Estimated by a model fitted to DFT

| Formula | Functional | Remark | Work of separation [J/m²] |
|---|---|---|---|
| orthorhombic GeSe(100)/tetragonal RbN3(112) | ML-r2SCAN+rVV10 | - | 0.3 |
| tetragonal Co2B(101)/tetragonal NbP(001) | ML-r2SCAN+rVV10 | - | 4.8 |
| C15 LuIr2(100)/monoclinic Ni3Sn4(20-1) | ML-r2SCAN+rVV10 | - | 3.1 |
| rhombohedral PtTe(0001)/hexagonal CdS(11-20) | ML-r2SCAN+rVV10 | this method failed a lab check: work of separation | 0.3 |
| tetragonal WB(001)/tetragonal NbTe4(100) | ML-r2SCAN+rVV10 | - | 1.1 |
| CsCl-type PrHg(100)/hexagonal TaB2(10-11) | ML-r2SCAN+rVV10 | - | 2.7 |
| cubic YbHg(111)/rhombohedral InF3(0001) | ML-r2SCAN+rVV10 | this method failed a lab check: work of separation | 2.8 |
| tetragonal TiAl(101)/pyroxene-type BiGaO3(001) | ML-r2SCAN+rVV10 | this method failed a lab check: work of separation | 2.3 |